In place of calculations or measurements, all entries below give a machine-learned model's estimate of what the named method would yield. Some random noise has been added.

With ML-estimated HSE06, the pair stabilization energy (energy saved by combining two neutral defects into a neutral complex) for Br at a site normally held by Si with the Si vacancy as its nearest neighbour in SiGe, ordered as zinc blende (the real alloy is random) is 2.32 eV.
Property: binding energy (drop in energy from two distant neutral defects to one neutral pair); system: the nearest-neighbour pair of W occupying one Ge site and the Co-on-Si substitution in SiGe (F-43m); ML-estimated HSE06 value: about 1.6 eV.
We report the ML-estimated HSE06 total vacancy-dopant binding energy for a vacancy decorated with two Se and two S on adjacent substitutional sites in silicon (remark: all defects neutral) as 11.0 eV.
According to ML-estimated HSE06, the binding energy (cost of moving the two defects far apart, all species neutral) for the 1NN complex of Y on the Si sublattice with Al at a site normally held by Ge in SiGe equals about 1.1 eV.
For the binding energy (energy released when two neutral defects form a neutral pair) for Ag on the Ge sublattice immediately neighbouring a single Fe atom replacing Ge in Ge (Fd-3m), the ML-estimated HSE06 value is 0.1 eV.
Using ML-estimated HSE06, we find that the total binding energy (neutral cluster relative to all its separate neutral parts, positive if bound) for a complex of one vacancy and two N and one Ga on adjoining lattice sites in Ge (Fd-3m) is 3.7 eV.
In ML-estimated HSE06, the defect-pair binding energy (all species neutral, positive for attraction) associated with germanium containing an extra Ta atom between lattice sites and an interstitial Zn atom as nearest neighbours is 1.02 eV.
ML-estimated HSE06 predicts the interstitial detachment energy (cost of moving the added interstitial far from the cluster, all species neutral) for an interstitial Ru atom bound to a vacancy whose nearest neighbours include two Te in germanium to be 2.2 eV.
The interstitial detachment energy (cost of moving the added interstitial far from the cluster, all species neutral) that ML-estimated HSE06 assigns to the complex formed when interstitial C joins a monovacancy with one In substituted in its first shell in Si (Fd-3m) is about 4.9 eV.
This section concerns Pt on a host lattice site with one Ta atom in an interstitial position as its nearest neighbour in Si (Fd-3m), whose complex binding energy (sum of the two neutral formation energies minus that of the neutral pair) in ML-estimated HSE06 is about 1.87 eV.
ML-estimated HSE06 interstitial detachment energy (cost of moving the added interstitial far from the cluster, all species neutral) for the Nb interstitial added to the vacancy-centred Bi2V cluster in Ge (Fd-3m): 1.9 eV.
The ML-estimated HSE06 value of the pair binding strength (energy by which the neutral pair lies below its separate neutral constituents) for one Mn atom in an interstitial position paired with substitutional Ru on the Ge site at nearest-neighbour distance in SiGe (F-43m) is about 1.43 eV.
Next is Ge (Fd-3m) with the O interstitial sitting right next to an interstitial Na atom, where ML-estimated HSE06 puts the binding energy (drop in energy from two distant neutral defects to one neutral pair) at 1.5 eV.
As for silicon with an interstitial Hf atom sitting right next to Sn substituting for Si, the neutral-state binding energy with ML-estimated HSE06 comes out at 0.72 eV.
At the ML-estimated HSE06 level, the neutral-state binding energy for a defect pair in germanium with the Pd_i defect next to Cr on a host lattice site is 1.30 eV.
The ML-estimated HSE06 number for the total cluster binding energy of a single Bi4V defect in Ge (Fd-3m) (remark: all defects neutral) is 6.45 eV.
Note that the ML-estimated HSE06 capture energy (drop in energy on adding one neutral interstitial to the neutral cluster) for Si containing the Pt_i defect attached to a complex of one vacancy and four Sb on adjoining lattice sites is 1.5 eV.
If ML-estimated HSE06 is used for the first-neighbour pair formed by vanadium at a site normally held by Ge and vanadium at a site normally held by Ge in SiGe (F-43m), the resulting binding energy (energy released when two neutral defects form a neutral pair) is about 0.7 eV.
